Mg₃La/4H-SiC(0001̄) by ML-r2SCAN with HSE06 band edges (remark: this method failed a lab check) → Ec − EF at the interface 1.34 eV
ZrRu on ZnO(10-10) by ML-r2SCAN with HSE06 band edges (remark: this method failed a lab check) → Ec − EF at the interface -0.22 eV
hafnium digermanide/4H-SiC(0001) by ML-r2SCAN with HSE06 band edges (remark: this method failed a lab check) → Ec − EF at the interface 1.08 eV
nickel antimonide/AlGaN₂(0001̄) by ML-r2SCAN with HSE06 band edges (remark: this method failed a lab check) → Ec − EF at the interface 2.16 eV